Surrogate-model predictions

According to surrogate HSE06, substitutional Ca on the Al site with a single Fe interstitial as its nearest neighbour in wurtzite AlN has a reaction energy gain for Ca_Al(-1) + Fe_i(+2) → Ca_Al–Fe_i(+1) of 1.61 eV.